Machine-learning estimates for materials that may not exist (not first-principles results)

* amorphous Hf55Ta29Co16 oxide: ML-r2SCAN (remark: a learned potential made the glass) total dielectric constant (electronic + ionic) 18.5
* HfGe/4H-SiC(0001̄) Schottky junction: ML-r2SCAN with HSE06 band edges (remark: this method failed a lab check) electron barrier height 1.13 eV
* melt-quenched amorphous Sb–Te–Se (35 at.% Sb, 47 at.% Te and 18 at.% Se): ML-r2SCAN+rVV10 (remark: a learned potential made the glass) formation energy -0.04 eV/atom
* Pd3Al (space group I4/mcm), neutral Al vacancy, Al-rich: ML-r2SCAN energy of formation 3.57 eV
* melt-quenched amorphous aluminum bismuth oxide (Al₀.₅₃Bi₀.₄₇O₁.₅): ML-r2SCAN with HSE06's shift (remark: a learned potential made the glass; this method failed a lab check) predicted Tauc gap 3.65 eV
* AuSi (space group Pnma, orthorhombic), (1 1 1) slab: ML-r2SCAN γ_surf 0.69 J/m2
* Cu₃Au(111) on Sb₂O₃(100) (valentinite type): ML-r2SCAN+rVV10 (remark: this method failed a lab check) work of separation 0.48 J/m2
* TmIn₃(100) (Pm3̄m) covered by NaCl(100) (Fm3̄m): ML-r2SCAN+rVV10 (remark: this method failed a lab check) work of separation 0.52 J/m2
* Cu3Au(111) on CaF2(111) (fluorite structure): ML-r2SCAN+rVV10 with HSE06 band edges electron barrier height 4.10 eV
* Ba0.5Sr0.5Hf0.5Sn0.5O3/SrZrO3 on Sr0.5Pb0.5HfO3(001): an ML model of a dielectric-dependent hybrid+SOC (remark: this method failed a lab check) conduction band offset (SrZrO₃ relative to Ba₀.₅Sr₀.₅Hf₀.₅Sn₀.₅O₃) -0.68 eV
* 1L-WSSe (S side down) contacted by Al(100): ML-r2SCAN+rVV10 rigid work of separation 0.39 J/m2
* 1L-TiS₃ contacted by Nb₂CS₂: ML-r2SCAN+rVV10 rigid work of separation 0.31 J/m2